Mg2Pt5Co [P1]
functional: ML-r2SCAN meta-GGA
elastic constant C44: 86.6 GPa

CrH2CuN5 [P2_1/c]
functional: ML-HSE06 hybrid DFT
predicted minimum vertical band gap in the presence of SOC: 1.74 eV